# Values estimated by a neural network for known or invented materials

ML-r2SCAN+rVV10 predicts that Cmcm CrB(010) on P4/nmm BaZrN2(001) (remark: this method failed a lab check) has a work of separation of 1.64 J/m².